ML-r2SCAN meta-GGA gives BaSnO₂ [Cc] an electronic permittivity by r2SCAN of 4.96.

ML-HSE06, on the structure from r²SCAN+U predicts that GeVO₃ [P1̄] has an electronic permittivity of 4.25.

ML-r2SCAN meta-GGA predicts that BOF [R3m] has an electronic permittivity of 2.07.

ML-r2SCAN meta-GGA predicts that BaAg₂O₄ [I4₁/a] has an electronic permittivity of 7.18.

ML-r²SCAN and HSE06 gives Ba₈Th₈Te₂₁Se₃ [Pmmm] an electronic permittivity of 7.52.

ML-HSE06 hybrid DFT predicts that RbAgHfO3 [Cmcm] has an electronic permittivity of 3.72.

ML-HSE06 hybrid DFT gives SiO(SO₄) [C2/c] an electronic permittivity of 2.61.

ML-r2SCAN meta-GGA predicts that Sr₆Ca₃V₇AsO₂₉ [Cc] has an electronic permittivity by r2SCAN of 3.44.